Approximate values from a learned model for known or invented materials (not first-principles results).

[ML-r2SCAN+U] LiFeAs2O7 [C2]: phonon free energy F_ph(100 K) = 73 meV/atom
[ML-r²SCAN] Fe2B4PAuN3 [F-43m]: phonon free energy F_ph(100 K) = 96 meV/atom
[ML-r²SCAN] Bi2O2(SO4) [Ccce]: phonon free energy F_ph(100 K) = 69 meV/atom
[ML-r²SCAN] Ca5Sb3As [R3m]: phonon free energy F_ph(100 K) = 19 meV/atom
[ML-r2SCAN+U] ZnSnF6 [R-3]: phonon free energy F_ph(100 K) = 49 meV/atom
[ML-r²SCAN] RbCuZrTe3 [P21/m]: phonon free energy F_ph(100 K) = 11 meV/atom
[ML-r²SCAN] LaPd3In2 [P63/mmc]: phonon free energy F_ph(100 K) = 12 meV/atom
[ML-r²SCAN] Cs3LaBi2S6 [C2/m]: phonon free energy F_ph(100 K) = 15 meV/atom
[ML-r²SCAN] BaH2 [P63cm]: phonon free energy F_ph(100 K) = 93 meV/atom
[ML-r2SCAN+rVV10] Mg2BiInSe5 [Cmc21]: phonon free energy F_ph(100 K) = 20 meV/atom
[ML-r²SCAN] BaSr2MgSi2O8 [P-3m1]: phonon free energy F_ph(100 K) = 71 meV/atom
[ML-r2SCAN+rVV10] SrCuBi [P63/mmc]: phonon free energy F_ph(100 K) = 10 meV/atom
[ML-r2SCAN+rVV10] KMnI3 [Pna21]: phonon free energy F_ph(100 K) = 4 meV/atom
[ML-r²SCAN] Ba2InF7 [P21/c]: phonon free energy F_ph(100 K) = 37 meV/atom
[ML-r²SCAN] Ga2Si2O7 [P43212]: phonon free energy F_ph(100 K) = 90 meV/atom
[ML-r2SCAN+U] FeTeO4 [Imma]: phonon free energy F_ph(100 K) = 67 meV/atom
[ML-r²SCAN] Sr3TcNb2O9 [P-3m1]: phonon free energy F_ph(100 K) = 55 meV/atom
[ML-r2SCAN+rVV10] TlFe(SO4)(OH) [P21/m]: phonon free energy F_ph(100 K) = 99 meV/atom
[ML-r²SCAN] FeAlO2 [P63/mmc]: phonon free energy F_ph(100 K) = 73 meV/atom
[ML-r²SCAN] NaAgSc2O4 [P63/mmc]: phonon free energy F_ph(100 K) = 58 meV/atom
[ML-r²SCAN] BiNiO3 [R3]: phonon free energy F_ph(100 K) = 53 meV/atom
[ML-r²SCAN] Sc5Sn10P9 [I-4]: phonon free energy F_ph(100 K) = 28 meV/atom
[ML-r2SCAN+rVV10] Ba6TeSe5 [C2/m]: phonon free energy F_ph(100 K) = 8 meV/atom
[ML-r2SCAN+rVV10] CuSc2InS4 [I4]: phonon free energy F_ph(100 K) = 30 meV/atom
[ML-r²SCAN] Dy4As3Te [Cmmm]: phonon free energy F_ph(100 K) = 18 meV/atom
[ML-r2SCAN+rVV10] AgMn2S4 [Fd-3m]: phonon free energy F_ph(100 K) = 34 meV/atom
[ML-r²SCAN] Mg2AlIrO6 [R3]: phonon free energy F_ph(100 K) = 76 meV/atom
[ML-r²SCAN] CaGa2O4 [Cmcm]: phonon free energy F_ph(100 K) = 64 meV/atom
[ML-r²SCAN] CsTlMgSnO4 [R3]: phonon free energy F_ph(100 K) = 45 meV/atom
[ML-r²SCAN] Pd3SeS2 [P-4m2]: phonon free energy F_ph(100 K) = 34 meV/atom
[ML-r²SCAN] SbO(AsO4) [Pna21]: phonon free energy F_ph(100 K) = 78 meV/atom
[ML-r2SCAN+U] ScSn2PtO6 [P1]: phonon free energy F_ph(100 K) = 60 meV/atom